Predictions of a model fitted to DFT for known or invented materials.

| Crystal | Space group | Case | Functional | Remark | Result |
|---|---|---|---|---|---|
| tetragonal Co1 Mn2 Zn1 | P4mm | - | ML-r²SCAN | - | ρ(300 K) 22.0 μΩ cm |
| single-layer antimonene/CoSi2(110) | - | - | ML-r2SCAN+rVV10 | - | work per unit area to rigidly separate the interface 1.36 J/m2 |
| InTaTe2 | P-6m2 | (11-20) surface | ML-r²SCAN | - | E_ad of O using r²SCAN -1.38 eV |
| interface between Mo3Si and AlN(000-1) | - | - | ML-r2SCAN with HSE06 band edges | this method failed a lab check | Schottky barrier Φ_n 2.36 eV |
| tetragonal Ag1 Al2 Au1 La1 | I-4m2 | - | ML-r²SCAN | - | enthalpy of formation -0.57 eV/atom |
| cubic nickel | Fm-3m | manganese dissolved at low concentration | ML-r²SCAN | - | heat of solution with respect to the pure elemental solute -0.43 eV |
| monolayer GeS on Au(110) | - | - | ML-r2SCAN+rVV10 with HSE06 band edges | this method failed a lab check | Schottky barrier Φ_n 1.02 eV |
| rhombohedral In6 Mo1 O12 | R-3 | - | ML-r2SCANh | - | static dielectric constant κ 62.0 |